Estimates for ideal, clean interfaces

Task: estimate the estimated r²SCAN+rVV10 result for CaF₂(111) grown on NaF(100).
Answer: work of separation per unit area 0.4 J m⁻²

Q: What does estimated r²SCAN+rVV10 give for NiAl(110) on La2SiO5(100) (X1 oxyorthosilicate structure) (remark: this method failed a lab check: a work of adhesion's change between two substrates)?
A: The interface separation energy is 1 J m⁻².

Q: What does estimated r²SCAN+rVV10 give for F-43m TiNiSn(100) on P-43m Cu3TaTe4(100)?
A: The work of separation per unit area is 1.8 J m⁻².

Q: What does estimated r²SCAN+rVV10 give for NbSi₂(101̄0) grown on Pb₂OClF(111) (remark: this method failed a lab check: work of separation)?
A: The work of separation per unit area is 1.4 J m⁻².

Task: estimate the estimated r²SCAN+rVV10 result for Rh₂S₃(100) grown on AgGaSe₂(101).
Answer: work of separation per unit area 0.6 J m⁻²

Q: What does estimated r²SCAN+rVV10 give for ZrN(100) grown on GeAsSe(001) (remark: this method failed a lab check: work of separation)?
A: The work of separation per unit area is 1 J m⁻².

Q: What does estimated r²SCAN+rVV10 give for YNi₂(111) grown on NdZn(111)?
A: The work of separation per unit area is 3.1 J m⁻².

Q: What does estimated r²SCAN+rVV10 give for LaRh₂(111) grown on ZrGe₂(010)?
A: The work of separation per unit area is 3.1 J m⁻².

Q: What does estimated r²SCAN+rVV10 give for Cu(111)/Al-terminated AlB₂(0001) (aluminium diboride structure) (remark: this method has passed no lab check, and failed one on pairs that react)?
A: The interface separation energy is 3.3 J m⁻².

Q: What does estimated r²SCAN+rVV10 give for P21212 Pd7Se4(010) on Fd-3m Si(111) (remark: this method failed a lab check: work of separation)?
A: The work of separation per unit area is 2.6 J m⁻².

Q: What does estimated r²SCAN+rVV10 give for CoF₂(100) grown on LaFeO₃(100)?
A: The work of separation per unit area is 1.7 J m⁻².

Q: What does estimated r²SCAN+rVV10 give for CoGa₃(111) grown on In(101)?
A: The work of separation per unit area is 1.5 J m⁻².

Q: What does estimated r²SCAN+rVV10 give for MoP(101̄0) grown on SrCaSi(100) (remark: this method failed a lab check: work of separation)?
A: The work of separation per unit area is 1.6 J m⁻².

Q: What does estimated r²SCAN+rVV10 give for ScRh₃(110) grown on InTe(110)?
A: The work of separation per unit area is 2.6 J m⁻².

Task: estimate the estimated r²SCAN+rVV10 result for P6/mmm HfB2(0001) on P63/mcm Zr5Al3C(0001).
Answer: work of separation per unit area 5.4 J m⁻²

Task: estimate the estimated r²SCAN+rVV10 result for Li(110) grown on Pm(0001).
Answer: work of separation per unit area 1.4 J m⁻²

Q: What does estimated r²SCAN+rVV10 give for HfRu(110) grown on TaSi₂(101̄1)?
A: The work of separation per unit area is 4.2 J m⁻².

Q: What does estimated r²SCAN+rVV10 give for BiOF(001) grown on MoO₃(100)?
A: The work of separation per unit area is 0.3 J m⁻².

Q: What does estimated r²SCAN+rVV10 give for CoGe(001) grown on Nd(0001)?
A: The work of separation per unit area is 3.6 J m⁻².

Q: What does estimated r²SCAN+rVV10 give for TiSi(110) grown on Ta₃Al₂C(100)?
A: The work of separation per unit area is 3.5 J m⁻².

Q: What does estimated r²SCAN+rVV10 give for R3m NiS(11-20) on Cmcm YSi(111)?
A: The work of separation per unit area is 2 J m⁻².

Q: What does estimated r²SCAN+rVV10 give for P-6m2 NbN(10-10) on P-31m BaSb2O6(11-20) (remark: this method failed a lab check: work of separation)?
A: The work of separation per unit area is 1.8 J m⁻².

Task: estimate the estimated r²SCAN+rVV10 result for Pd(100) grown on SiC(100) [F4̄3m] (remark: this method failed a lab check: work of separation).
Answer: work of separation per unit area 5.3 J m⁻²

Task: estimate the estimated r²SCAN+rVV10 result for Ca(001)/CaZrO₃(001) (orthorhombic perovskite structure) (remark: this method failed a lab check: a work of adhesion's change between two substrates).
Answer: interface separation energy 1.1 J m⁻²

Q: What does estimated r²SCAN+rVV10 give for In(101) on Bi2O3(−101) (bismite structure) (remark: this method failed a lab check: a work of adhesion's change between two substrates)?
A: The interface separation energy is 0.6 J m⁻².

Task: estimate the estimated r²SCAN+rVV10 result for Pnma AlO2H(100) on Fm-3m LiI(110).
Answer: work of separation per unit area 0.3 J m⁻²

Q: What does estimated r²SCAN+rVV10 give for Fe₂B(001) grown on Au(111)?
A: The work of separation per unit area is 3.2 J m⁻².

Q: What does estimated r²SCAN+rVV10 give for HfRu(110) grown on NbAs(001)?
A: The work of separation per unit area is 4.3 J m⁻².

Q: What does estimated r²SCAN+rVV10 give for Pt(110) grown on BeSe(100) (remark: this method failed a lab check: work of separation)?
A: The work of separation per unit area is 2.3 J m⁻².

Task: estimate the estimated r²SCAN+rVV10 result for Sc(0001)/SrMoO₄(001) (scheelite structure) (remark: this method failed a lab check: a work of adhesion's change between two substrates).
Answer: interface separation energy 2.7 J m⁻²

Q: What does estimated r²SCAN+rVV10 give for TiGe₂(111) grown on LaCuOS(001) (remark: this method failed a lab check: work of separation)?
A: The work of separation per unit area is 1.7 J m⁻².

Q: What does estimated r²SCAN+rVV10 give for Co₂FeGa(111) grown on Mo₃Si(111)?
A: The work of separation per unit area is 6.1 J m⁻².